Rough figures, taken from calculations and perturbed at random.

Note on substitutional barium on the hafnium site neighboring lithium in an interstitial position (Ba_Hf–Liᵢ) in m-hafnium dioxide (remark: the host may rearrange around Ba_Hf–Li_i(+1); the host may rearrange around Ba_Hf(+1); a lower state of Ba_Hf(+1) may be missing): binding energy (positive if they attract) (Fermi level at the host's own trapped hole's level) with approximate DFT-HSE06 is about -0.01 eV.
Here the binding energy (positive if they attract) (Sn_Ge(0) + H_i(+1) → Sn_Ge–H_i(+1)) for a substitutional tin impurity neighboring hydrogen in an interstitial position (Sn_Ge–Hᵢ) in diamond-cubic germanium (Fd3̄m) is given by approximate DFT-HSE06 as about 0.06 eV.
Here the binding energy (positive if they attract) (N_O(+4) + Sr_Hf(-2) → N_O–Sr_Hf(+2)) for substitutional nitrogen on the oxygen site neighboring substitutional strontium on the hafnium site (NO–SrHf) in monoclinic hafnium dioxide (P2₁/c) is given by approximate DFT-HSE06 as 3.4 eV.
Approximate DFT-r2SCAN predicts the binding energy (positive if they attract) (Lu_Hf(-1) + W_Hf(+2) → Lu_Hf–W_Hf(+1)) for substitutional lutetium on the hafnium site neighboring substitutional tungsten on the hafnium site (LuHf–WHf) in monoclinic hafnium dioxide to be 0.3 eV.
Approximate DFT-r2SCAN predicts the binding energy (positive if they attract) (Mg_Si(-1) + K_i(+1) → Mg_Si–K_i(0)) for substitutional magnesium on the silicon site neighboring potassium in an interstitial position (Mg_Si–Kᵢ) in low quartz (silicon(IV) oxide) to be about 1.9 eV.
Note on substitutional boron on the magnesium site neighboring a magnesium vacancy (BMg–VMg) in rock salt magnesium monoxide (remark: some electrons of B_Mg(-2) may be the host's own): binding energy (positive if they attract) (Fermi level at the conduction band's bottom) with approximate DFT-HSE06 is 0.54 eV.
With exchange and correlation described by approximate PBE0, the binding energy (positive if they attract) (Ge_Al(-1) + Y_Al(0) → Ge_Al–Y_Al(-1)) for substitutional germanium on the aluminum site neighboring substitutional yttrium on the aluminum site (GeAl–YAl) in α-aluminium oxide is 0.0 eV.
In the case of a hafnium–oxygen divacancy (VHf–VO) in polar orthorhombic hafnium dioxide (Pca2₁) (remark: the host may rearrange around v_Hf–v_O(+2); a lower state of v_Hf–v_O(+2) may be missing; v_Hf(0) can rearrange into a lower defect; the host may rearrange around v_Hf(0); v_Hf can rearrange into a lower defect), the binding energy (positive if they attract) (Fermi level at the host's own trapped hole's level) from approximate DFT-HSE06 is 1.3 eV.
The entry for Cl on O's site next to Ga on Al's site in α-Al2O3 (R-3c) records the approximate DFT-HSE06 binding energy (positive if they attract) (Cl_O(+1) + Ga_Al(+1) → Cl_O–Ga_Al(+2)) as 0.1 eV.
According to approximate DFT-r2SCAN, the binding energy (positive if they attract) (Se_P(+1) + H_i(+1) → Se_P–H_i(+2)) for substitutional selenium on the phosphorus site neighboring hydrogen in an interstitial position (Se_P–Hᵢ) in cubic indium monophosphide (F4̄3m) equals about -0.64 eV.
This section concerns substitutional zinc on the gallium site neighboring hydrogen in an interstitial position (Zn_Ga–Hᵢ) in gallium(III) antimonide-I, whose binding energy (positive if they attract) (Zn_Ga(-1) + H_i(+1) → Zn_Ga–H_i(0)) in approximate DFT-r2SCAN is 0.2 eV.
The approximate DFT-r2SCAN binding energy (positive if they attract) (Ge_C(0) + O_C(+1) → Ge_C–O_C(+1)) for Ge on C's site next to O on C's site in C (Fd-3m) is about 1.7 eV.
